Calculated results with some random noise added

| Formula | Space group | Case | Functional | Remark | Result |
|---|---|---|---|---|---|
| wurtzite aluminum nitride | #186 | Hf_{i} diffusion, net charge +4 | approximate r2SCAN | In r2SCAN a form with the displaced host atom further from the guest, or the host further rearranged, lies up to 0.6 eV below the lowest compact form | 2D migration barrier in the (0 0 1) plane 1.71 eV |
| alpha-quartz silica | - | C–C defect pair (CO–CO) | approximate HSE06 | - | E_b (E_F = E_v + E_g/2, > 0 is attractive) 5.04 eV |